ML-r2SCAN meta-GGA gives Hg14CuMgS16 (I-42m, tetragonal) a r2SCAN high-frequency relative permittivity of 10.1.
ML-r2SCAN meta-GGA gives FeGeO3 (Pmma) (remark: without LO-TO splitting) a top zone-centre optical mode of 822 cm^-1.
ML-r2SCAN with HSE06's shift predicts that non-crystalline 68.4SiO2–28.9La2O3–2.6B2O3 (mol%) (remark: a learned potential made the glass; this method failed a lab check) has an estimated optical band gap E_g from the Tauc plot of 6.35 eV.
ML-r2SCAN meta-GGA predicts that AlLa3Cs3C16 (P4_2/mmc, tetragonal) has a formation energy of -0.11 eV/atom.